## monolayer bismuth telluride supported on titanium diselenide
ML-r²SCAN+rVV10 with HSE06 band edges results
remark: this method failed a lab check
ΦBn: 0.26 eV

## NiPd6In (Fm-3m, no. 225), neutral Pd monovacancy (VPd), μ_Pd at the Pd-rich limit
ML-r²SCAN results
formation energy: 1.03 eV

## junction between GaAs1−xSbx (x = 0.3125) and Al0.6875Ga0.3125As0.6875Sb0.3125, pseudomorphic on In0.5625Al0.4375P(001)
ML-HSE06+SOC results
remark: this method failed a lab check
conduction band offset (Al0.6875Ga0.3125As0.6875Sb0.3125 relative to GaAs0.6875Sb0.3125): 0.26 eV

## Bi3InSe6 (Pm, no. 6)
ML-HSE results
estimated Eg: 1.20 eV